Estimates, from a fitted model

For each compound: ML-estimated elastic constant c11 [GPa]; ML-estimated room-temperature thermal conductivity [W/mK]; ML-estimated Debye temperature [kelvins]; ML-estimated melting point T_m [K]
Fe0.91Pt3.09: 300, 17.4, 270, 1664
Ti1.29Zr3.71Sn3: 190, 5.9, 300, 2002
SrLiF3: 130, 3.51, 470, 1239
GeAg: 110, 29.5, 230, 695
YbCo: 110, 16.1, 200, 1186
Rh3Au: 330, 87, 350, 1761
Zr3SrO7: 280, 2.49, 550, 2488
FePb3TeBrCl12: 28, 0.54, 150, 598
Ag3As (space group P63/mmc): 120, 21.2, 200, 937
KNi3Cl4F7: 73, 2.04, 270, 734
Mn3N: 250, 12.3, 480, 1555
Cu2.3594Ru0.5898Al0.9088Be0.142: 230, 29.0, 390, 1324
Sr2.99Mg0.01Fe1.97Nd0.03Si3O12: 220, 4.93, 590, 1739
CrGa2 (space group P6222): 140, 10.9, 340, 1072
Ce2Tm3P5: 180, 2.49, 320, 2282
CaAu: 66, 58, 180, 1319
Cs2BaCl6: 21, 0.65, 140, 745
Nb3.8Ge0.2: 260, 19.3, 280, 2343
Mo0.37V0.63: 340, 58, 390, 2258
Si0.8Co6.32W0.8712Nb0.0088: 310, 15.2, 440, 1581
Rb3Y3Cd2F16: 90, 1.35, 290, 1205
Pt0.07Ru0.93: 546, 73, 510, 2375
Mn2.43Fe0.47Ca0.12Al1.68Yb0.3Si3O12: 300, 3.96, 680, 1685
Mn6Pt2Sn: 160, 13.9, 290, 1493